Surrogate-model predictions

{"compound": "P63/mmc Pt2B(0001) on I4/m Zr5Te4(110)", "method": "surrogate r²SCAN+rVV10", "work of separation W_sep [J/m²]": 2.2}
{"compound": "Fm-3m Au(100) on Fd-3m LuIr2(111)", "method": "surrogate r²SCAN+rVV10", "work of separation W_sep [J/m²]": 3.3}
{"compound": "TiSi2(111) [Fddd]/hexagonal Co(10-11)", "method": "surrogate r²SCAN+rVV10", "work of separation W_sep [J/m²]": 4.2}
{"compound": "hexagonal SrAs(10-10)/cubic TiPtGe(110)", "method": "surrogate r²SCAN+rVV10", "work of separation W_sep [J/m²]": 2.1}